Machine-learning estimates, not calculations

{"formula": "cubic Pd(111) on monoclinic GdNbO₄(010)", "xc": "ML-r2SCAN+rVV10", "remark": "this method failed a lab check: work of separation", "work of separation (WoS) [J m-2]": 0.86}
{"formula": "tetragonal PbClF(001) on cubic ZnSe(110)", "xc": "ML-r2SCAN+rVV10", "work of separation (WoS) [J m-2]": 0.23}
{"formula": "tetragonal Nb₃Si₂(110) on cubic YbPd(110)", "xc": "ML-r2SCAN+rVV10", "work of separation (WoS) [J m-2]": 3.36}
{"formula": "orthorhombic ZrSi₂(001) on rhombohedral Ga₂O₃(011̄2)", "xc": "ML-r2SCAN+rVV10", "remark": "this method failed a lab check: work of separation", "work of separation (WoS) [J m-2]": 2.01}
{"formula": "orthorhombic CuTe(001) on tetragonal Zr₂Si(101)", "xc": "ML-r2SCAN+rVV10", "work of separation (WoS) [J m-2]": 1.48}
{"formula": "Cmcm CaTi2O4(001) on Pca21 ZrO2(110)", "xc": "ML-r2SCAN+rVV10", "remark": "this method failed a lab check: work of separation", "work of separation (WoS) [J m-2]": 1.92}
{"formula": "La(111) on MoSi₂(101) (molybdenum disilicide type)", "xc": "ML-r2SCAN+rVV10", "remark": "this method has passed no lab check, and failed one on pairs that react", "interfacial cleavage energy [J m-2]": 3.15}
{"formula": "Fm-3m Au(111) on R-3 CrI3(0001)", "xc": "ML-r2SCAN+rVV10", "remark": "this method failed a lab check: work of separation", "work of separation (WoS) [J m-2]": 0.47}
{"formula": "orthorhombic ScSi(001) on orthorhombic Nb₂C(100)", "xc": "ML-r2SCAN+rVV10", "work of separation (WoS) [J m-2]": 3.35}
{"formula": "cubic AlP(110) on rhombohedral NdAlO₃(101̄4)", "xc": "ML-r2SCAN+rVV10", "work of separation (WoS) [J m-2]": 1.38}
{"formula": "Pm-3m SrMg(110) on Pm-3n Mo3Si(110)", "xc": "ML-r2SCAN+rVV10", "work of separation (WoS) [J m-2]": 2.28}
{"formula": "R-3m PtTe(0001) on Pm-3m ScPt(111)", "xc": "ML-r2SCAN+rVV10", "work of separation (WoS) [J m-2]": 1.71}